Neural-network predictions (not calculations):

| Crystal | Symmetry | Functional | Remark | Result |
|---|---|---|---|---|
| Si0.79Mg0.21O1.462N0.218 glass | - | ML-DFT-r2SCAN | a learned potential made the glass | formation energy per atom -2.6 eV/atom |
| Sn2TeO6 | No. 162 | ML-r2SCAN and r2SCAN+rVV10 | - | static dielectric constant κ 27 |